Compound & Space group & Theory & Remark & Result \\
\hline
Zn3Ge3N4 & Pc & ML-r2SCAN meta-GGA & - & bulk elastic modulus 123 GPa \\
CsF(110) with a VIr3(110) overlayer & - & ML-r2SCAN+rVV10 with HSE06 band edges & this method failed a lab check & n-type Schottky barrier height 1.6 eV \\